Ba21YGe3Pt10 [P63/mmc] by ML-DFT (r2SCAN) => absorption of a small sphere in water (700 to 1350 nm) 8.1 μm²/μm³
Sn2Pb4Br9Cl3 [#9] by ML-r2SCAN+rVV10 => estimated least direct gap 2.8 eV
Hf4ZnFe [#12] by ML-DFT (r2SCAN) => formation energy with spin-orbit coupling -0.1 eV/atom
Pd2(SO4)3 [R-3] by ML-r2SCAN+U => Debye temperature of the mean phonon frequency 954 K
OAgAs [#189] by ML-DFT (r2SCAN) => vibrational free energy (200 K) 9 meV/atom
Pd3Ti3Ge2As [#189] by ML-DFT (r2SCAN) => elastic constant (C11) 233 GPa
PtS2(0001)/Si(111) interface, lattice match 2 by ML-r2SCAN+rVV10 with HSE06 band edges => conduction offset (film less substrate) 0.3 eV
Cs2RhVS4 [#70] by ML-r2SCAN+rVV10 shifted to the HSE06 gap => refractive index at long wavelengths 2.6